Surrogate-model predictions

Compound, Symmetry, System, Theory, Remark, Result
monoclinic ZrO2, -, Te on the O site complexed with Mo on the Zr site, surrogate HSE06, -, binding energy Eb (positive if bound) for Mo_Zr′ + Te_O′ → (Mo_Zr–Te_O)′′ 1.02 eV
monoclinic HfO2, P21/c, Ta on the Hf site complexed with Be on the Hf site, ML-estimated HSE06, shallow levels aren't counted, (+/−) level relative to the valence band maximum 1.18 eV